Approximate values: calculated results with some random noise added.

For a substitutional Si impurity paired with an interstitial F atom in α-germanium, we find the approximate DFT-HSE06 binding energy (positive if they attract) (between neutral defects) to be about 0.09 eV.
As for As on Si's site next to P on Si's site in zinc-blende SiGe (F-43m, an ordered alloy) (remark: As_Si–P_Si(+1) can rearrange into a lower defect; As_Si–P_Si can rearrange into a lower defect; P_Si(+1) can rearrange into a lower defect), the binding energy (positive if they attract) (between neutral defects) with approximate DFT-HSE06 comes out at -0.15 eV.
Checked the approximate DFT-HSE06 binding energy (positive if they attract) (between neutral defects) for B on Si's site next to Mg on Si's site in β-Si3N4 (P63/m) and got about 1.22 eV.
For reference, the approximate DFT-HSE06 binding energy (positive if they attract) (between neutral defects) for a Cd-for-Ga substitution paired with a Mn-for-Ga substitution in wurtzite gallium(III) nitride is 1.8 eV.
For a Sn-for-In substitution paired with a Zn-on-Ga antisite in monoclinic InGaZnO₄ (IGZO) (No. 10, ordered alloy), we find the approximate DFT-HSE06 binding energy (positive if they attract) (between neutral defects) to be 2.75 eV.
[approximate DFT-HSE06] The binding energy (positive if they attract) (between neutral defects) for the O self-interstitial paired with the O self-interstitial in m-hafnia (remark: O_i–O_i(0) is lower with its parts further apart) is -0.5 eV.
The table lists the approximate DFT-HSE06 binding energy (positive if they attract) (between neutral defects) for a Hf-for-Al substitution paired with a Mg-for-Al substitution in w-aluminum nitride as 5.18 eV.
Going by approximate DFT-HSE06, the binding energy (positive if they attract) (between neutral defects) for a Sn-for-In substitution paired with an interstitial H atom in bixbyite indium(III) oxide should be -0.49 eV.
For a Ti-for-Si substitution paired with a C vacancy defect in 4H-silicon carbide (No. 186), the approximate DFT-HSE06 binding energy (positive if they attract) (between neutral defects) is 2.5 eV.
The entry for La on Zr's site next to interstitial F in monoclinic ZrO2 (P21/c) (remark: the host may rearrange around La_Zr–F_i(0); the host may rearrange around F_i(0); F_i can rearrange into a lower defect) records the approximate DFT-HSE06 binding energy (positive if they attract) (between neutral defects) as about 2.31 eV.
The approximate DFT-HSE06 value of the binding energy (positive if they attract) (between neutral defects) for a Fe-for-Ga substitution paired with an interstitial Li atom in monoclinic gallium(III) oxide is 1.31 eV.
The approximate DFT-HSE06 result for the binding energy (positive if they attract) (between neutral defects) of a Hf-for-In substitution paired with a Mg-for-Zn substitution in monoclinic InGaZnO₄ (IGZO) (No. 10, ordered alloy) is 0.16 eV.
The binding energy (positive if they attract) (between neutral defects) for an Y-for-La substitution paired with an O vacancy defect in hexagonal lanthana (No. 164), according to approximate DFT-HSE06, is about 0.02 eV.
The approximate DFT-HSE06 data give the binding energy (positive if they attract) (between neutral defects) for a La-for-Ca substitution paired with an Y-for-Ca substitution in fluorite calcium fluoride (remark: the host may rearrange around La_Ca–Y_Ca(0)) as about 0.9 eV.
The table lists the approximate DFT-HSE06 binding energy (positive if they attract) (between neutral defects) for a Si-for-Al substitution paired with a La vacancy defect in rhombohedral LAO (remark: the host may rearrange around Si_Al–v_La(0)) as about 4.77 eV.
Our approximate DFT-HSE06 estimate of the binding energy (positive if they attract) (between neutral defects) for a N-for-O substitution paired with a Sn-for-Ga substitution in beta-gallium(III) oxide (No. 12) is 2.53 eV.
For the binding energy (positive if they attract) (between neutral defects) of a substitutional Sn impurity paired with an interstitial Cu atom in c-silicon, approximate DFT-HSE06 yields about -0.33 eV.
With the approximate DFT-HSE06 functional, the binding energy (positive if they attract) (between neutral defects) for a Mg-for-Ga substitution paired with the Ga self-interstitial in beta-gallium(III) oxide (No. 12) works out to about 3.9 eV.
